Crystal, Space group, Case, Method, Remark, Result
CuIrTe2, P-1, (001) surface, ML-r²SCAN+rVV10, -, electron work function 4.7 eV
monoclinic ScNbO4(010)/cubic Si(100) stack, -, -, ML-r²SCAN+rVV10 with HSE06 band edges, -, valence band discontinuity ΔE_v (positive if higher in the film) -4.0 eV
Fe2Ti8O19, Amm2, at 300 K, ML-r²SCAN+U, -, monoisotopic lattice thermal conductivity 5 W m⁻¹ K⁻¹
amorphous N91Ti9 oxide, -, -, ML-r²SCAN+rVV10, a learned potential made the glass, mass density (ρ) 3.3 g/cm³
Ni3Si on 6H-SiC(0001), -, -, ML-r2SCAN meta-GGA, -, interfacial energy γ 1.5 J/m^2
tetragonal Cs3MgF5(221) slab, P4/mmm, -, ML-r2SCAN meta-GGA, -, E_vac − E_VBM 5.6 eV
AlAs/Si0.0625Ge0.875Sn0.0625 heterojunction (substrate: InP(001)), -, -, ML-HSE06 with spin–orbit coupling, this method failed a lab check, valence band discontinuity ΔE_v (positive if higher in the first layer) -1.1 eV
CaHo2CuO5, Pnma, -, ML-r²SCAN+U, -, formation energy -3.1 eV atom⁻¹
Nb2O5, C2/c, -, "ML-r²SCAN, quasi-harmonic to first order", -, r2SCAN-calculated average linear thermal expansivity at room temperature 4 ppm/°C
Ir2Si/F-terminated diamond(001), -, -, ML-r2SCAN meta-GGA, -, interfacial energy γ -2.3 J/m^2
F-43m ErAuSn(110) on Cmc21 Mg2PN3(100), -, -, ML-r²SCAN+rVV10, this method failed a lab check, work of separation W_sep 1.2 J/m^2
amorphous B50Ca38Al12 oxynitride with 44% N, -, -, ML-r²SCAN with HSE06's shift, a learned potential made the glass; this method failed a lab check, predicted Tauc gap 4.6 eV
MnCo6Pd, P4/mmm, -, ML-r2SCAN meta-GGA, -, plasma frequency 5.8 eV
W3Zr–amorphous HfO2 interface, -, -, ML-r2SCAN meta-GGA, a learned potential made the glass; this method failed a lab check, effective metal work function 3.7 eV
Ta2Se4O13, Pc, -, ML-r2SCAN meta-GGA, -, G 27 GPa
cubic DyZrPt6, Fm-3m, -, ML-r2SCAN meta-GGA, -, electron-phonon resistivity at 300 K 10 uOhm cm